Values estimated by a neural network for possibly hypothetical materials (not calculations):

We ran ML-r2SCAN on SrMg2Ge2O7 (I4/mmm) (remark: without LO-TO splitting) and found that its maximum zone-center phonon frequency (no LO-TO splitting) is 765 cm^-1.
We ran ML-r2SCAN on Zr3Mo3S13 (P63/m) and found that its average linear thermal expansion coefficient at 300 K is 10.3 ppm/°C.
We ran ML-r2SCAN on BaZrIn2O6 (P31m) and found that its predicted E_g is 3.00 eV.
When Rb3Na2Pr2BrO5 (Pbcm) is calculated with ML-HSE06, the optical permittivity ε_opt is 3.11.
When YCu2Sn2 (P4/nmm) is calculated with ML-r2SCAN, the predicted E_g is 0.00 eV.
When Ba2AsCo (P31m) is calculated with ML-r²SCAN, quasi-harmonic to first order, the r2SCAN-calculated average linear thermal expansivity at T = 300 K is 16.4 ppm/°C.
We ran ML-r²SCAN+rVV10 on Sr6Bi2SbN (P21/c) and found that its predicted E_g is 0.85 eV.
We ran ML-r²SCAN+rVV10 on the (11-1) surface of K2SiS3 (C2/m) and found that its surface energy σ is 0.28 J m⁻².
When a-SiO2-Al2O3-B2O3 (molar ratio 61.1:30.6:8.3) is calculated with ML-r²SCAN with HSE06's shift (remark: a learned potential made the glass; this method failed a lab check), the predicted Tauc gap energy E_T is 6.50 eV.
We ran ML-r2SCAN on TlBiBeF6 (P21/m) and found that its effective mass (holes) is 3.4 m_e.
When Gd2O2Se (P-3m1) is calculated with ML-r2SCAN (remark: without LO-TO splitting), the maximum zone-center phonon frequency (no LO-TO splitting) is 433 cm^-1.
When ScNiIrGa (F-43m) is calculated with ML-r2SCAN, the intraband plasma frequency is 5.01 eV.